At the ML-r2SCAN+rVV10 level, orthorhombic Sr3CuAg2 [Pnma, no. 62] shows a heat of formation of -0.16 eV/atom. At the ML-r2SCAN meta-GGA level, tetragonal La8Sc12Nb5N25 [I4/m, no. 87] shows a heat of formation of -1.76 eV/atom. At the ML-r2SCAN meta-GGA level, trigonal Lu4Ta5Nb2V4O9 [P-3, no. 147] shows a heat of formation of -2.12 eV/atom. At the ML-r2SCAN meta-GGA level, monoclinic Sn4NbFeN8 [Pm, no. 6] shows a heat of formation of -0.09 eV/atom. At the ML-r2SCAN meta-GGA level, triclinic Cu3HgO4 [P-1, no. 2] shows a heat of formation of -0.61 eV/atom. According to ML-r2SCAN meta-GGA, hexagonal molybdenum dinitride [P63/mmc, no. 194] has a heat of formation of -0.44 eV/atom. At the ML-r2SCAN meta-GGA level, tetragonal Zn3Cr2 [I4/mmm, no. 139] shows a heat of formation of 0.05 eV/atom. At the ML-r2SCAN+U level, SrCaCr(PO4)2 [P21/c] shows a heat of formation of -2.94 eV/atom. At the ML-r2SCAN+U level, NiGeIrPbO6 [P-1] shows a heat of formation of -1.33 eV/atom. According to ML-r2SCAN meta-GGA, orthorhombic CaSnCu [Cmcm, no. 63] has a heat of formation of -0.47 eV/atom. At the ML-GGA-PBEsol level, Mn14ZnCo7N16 [R-3m] shows a heat of formation of -0.28 eV/atom. At the ML-r2SCAN meta-GGA level, orthorhombic Ba3Cu4Ca4 [Immm, no. 71] shows a heat of formation of 0.01 eV/atom. According to ML-r2SCAN+U, triclinic CrAg3Br2Cl3F3 [P1, no. 1] has a heat of formation of -1.20 eV/atom. At the ML-r2SCAN meta-GGA level, BaMg4 [I4/mmm] shows a heat of formation of -0.03 eV/atom. At the ML-r2SCAN meta-GGA level, triclinic Pr17Dy6YO36 [P1, no. 1] shows a heat of formation of -3.70 eV/atom. According to ML-r2SCAN meta-GGA, monoclinic CsLiIr2O8 [C2/m, no. 12] has a heat of formation of -0.99 eV/atom. At the ML-r2SCAN meta-GGA level, cubic Cs2RbGaF6 [Fm-3m, no. 225] shows a heat of formation of -3.09 eV/atom. According to ML-r2SCAN meta-GGA, tetragonal Hf2VCoN [P4/mmm, no. 123] has a heat of formation of -0.82 eV/atom. According to ML-revTPSS, monoclinic MgRh2Zn8 [C2/m, no. 12] has a heat of formation of -0.23 eV/atom. According to ML-r2SCANh, monoclinic Mg13BeSn13SiP28 [C2, no. 5] has a heat of formation of -0.41 eV/atom. At the ML-r2SCAN meta-GGA level, cubic CrTi15N16 [Im-3m, no. 229] shows a heat of formation of -1.87 eV/atom. According to ML-r2SCAN meta-GGA, monoclinic TmB3O6 [C2, no. 5] has a heat of formation of -2.97 eV/atom. According to ML-r2SCAN meta-GGA, orthorhombic Y2Zn5N [Cmcm, no. 63] has a heat of formation of -0.65 eV/atom. At the ML-r2SCAN meta-GGA level, tetragonal Ca3Ag2Au [P4/mmm, no. 123] shows a heat of formation of -0.44 eV/atom. According to ML-r2SCAN meta-GGA, CaBiZnVO6 [Ama2] has a heat of formation of -2.30 eV/atom. According to ML-r2SCAN+rVV10, monoclinic AlSi2Te6 [C2/c, no. 15] has a heat of formation of -0.13 eV/atom. According to ML-r2SCAN+rVV10, monoclinic Ag5BiTe6 [C2/m, no. 12] has a heat of formation of -0.06 eV/atom. At the ML-r2SCAN meta-GGA level, orthorhombic Hf9In3Sb4W8 [Fmm2, no. 42] shows a heat of formation of -0.24 eV/atom. According to ML-r2SCAN meta-GGA, Ti15PtSi16 [Cm] has a heat of formation of -0.77 eV/atom. At the ML-r2SCAN meta-GGA level, cubic PdCuAuIn [F-43m, no. 216] shows a heat of formation of -0.26 eV/atom. According to ML-r2SCAN meta-GGA, Y8NiFe2 [C2/m] has a heat of formation of 0.05 eV/atom. At the ML-r2SCAN meta-GGA level, Mg6ZnGa [Amm2] shows a heat of formation of -0.02 eV/atom.